Within ML-r2SCAN+rVV10, La3BiTe2 (Immm) is found to have a shear sound velocity of 2.01 km s⁻¹.
Within ML-r2SCAN+rVV10 shifted to the HSE06 gap, SbI (C2/m) is found to have an E_onset (direct absorption, α = 1/μm) of 1.26 eV.
LiMn2Cu4As4Rh (R3m) was studied in ML-r²SCAN, where its DOS(EF) equals 0.317 per eV per atom.
ScGaGe (I41md) was studied in ML-r²SCAN, where its interband ε2 at 1.5 eV equals 28.9.
Within ML-r2SCAN+rVV10, In2ZnTe3 (P-3m1) is found to have an imaginary part of the dielectric constant at a wavelength of 633 nm of 11.6.
Within ML-r²SCAN, MgAg8In2 (C2/m) is found to have a reflectance (λ = 650 nm) of 78.7 %.
BGaP2 (P-4m2) was studied in ML-r²SCAN, where its arithmetic mean of the phonon frequencies equals 371 cm^-1.
Sc4TiC4 (I4/m) was studied in ML-r²SCAN, where its elastic stiffness C44 equals 89.9 GPa.
Bi2MnGeO6 (P-1) was studied in ML-r2SCAN+U, where its maximum phonon wavenumber equals 741 cm^-1.
Ca2LaAl (R3m) was studied in ML-r2SCAN+rVV10, where its lowest-energy plasmon equals 10.5 eV.
Within ML-r²SCAN, MnIn2Se3S (P1) (at 300 K) is found to have a 100 × τ_4ph⁻¹/τ_total⁻¹ for heat-carrying modes of 11.3.
Within ML-r²SCAN, Zr2Ti3Si4 (P21/c) is found to have a solar-weighted absorptance of an optically thick sample of 48.0 %.
Within ML-r2SCAN+U, Ca2NiIrO6 (P21/c) is found to have a universal anisotropic index of 0.150.
Within ML-r2SCAN+rVV10, C9Na14AgN3O5 (P-1) is found to have a universal anisotropic index of 0.81.
Within ML-r²SCAN, Sr8Ca12Pd5O30 (P-3) is found to have an electronic zero-frequency reflectivity R(0) of 0.128.
Within ML-r²SCAN, SrCuSi3 (Cmmm) is found to have a plasmonic figure of merit −ε′/ε″ at 633 nm of 0.07.
A (130) slab of La3ScO6 (Cmc21) was studied in ML-r²SCAN, where its tensile surface stress τ averaged over in-plane directions equals 0.34 N/m.
BaZrSeO6 (P-31c) was studied in ML-r²SCAN, where its highest infrared intensity among the vibrational modes equals 2679 km/mol.
Within ML-r2SCAN+rVV10 shifted to the HSE06 gap, P2Se2Cl7 (P4/n) is found to have a refractive index at a wavelength of 589 nm of 2.34.
Cu9O2(AsO4)4(OH)2 (P-1) was studied in ML-r²SCAN, where its density equals 5.11 g cm⁻³.
Li2NbSbSe2O12 (I-42m) was studied in ML-r²SCAN, where its E_coh equals 4.35 eV/atom.
Within ML-r2SCAN+U and HSE06, SrZn2F6 (P-31m) is found to have a refraction index of 1.444.
Within ML-r²SCAN, AgScZrO4 (Imma) is found to have a polaronic electron mass of 0.82 m0.
Within ML-r²SCAN, SrSb2Te4 (P21/m) (at T = 300 K) is found to have a median phonon group velocity (heat-carrying modes) of 1.34 km s⁻¹.